# Approximate values from a learned model (not simulated directly)

ML-r2SCAN meta-GGA run on tetragonal PbZr2N2 in P4/nmm finished: shear elastic modulus = 35.1 GPa
ML-r2SCAN meta-GGA run on Ba2BiCu2S5 in P1 finished: shear elastic modulus = 22.1 GPa
ML-r2SCAN meta-GGA run on monoclinic NbPd8Zn2 in C2/m finished: shear elastic modulus = 55 GPa
ML-r2SCAN meta-GGA run on rhombohedral La2Co15Ni2 in R-3m finished: shear elastic modulus = 51 GPa
ML-r2SCAN meta-GGA run on trigonal Hf5Fe4Pd in P-3m1 finished: shear elastic modulus = 62 GPa
ML-r2SCAN meta-GGA run on tetragonal Y11W6Si4 in I4/mmm finished: shear elastic modulus = 49 GPa
ML-DFT (PBEsol) run on trigonal CsTaTeO6 in P312 finished: shear elastic modulus = 22.7 GPa
ML-r2SCAN+rVV10 run on tetragonal Hf4SnSb7 in P4mm finished: shear elastic modulus = 54 GPa